Estimates for ideal, clean interfaces

{"formula": "Pd(100) [Fm-3m]/Pd20Te7(01-12) [R-3] stack", "xc": "ML-predicted r²SCAN+rVV10", "work of separation [J/m²]": 2.8}
{"formula": "LaRh2(110) [Fd-3m]/Hf5Te4(110) [I4/m] stack", "xc": "ML-predicted r²SCAN+rVV10", "work of separation [J/m²]": 2.5}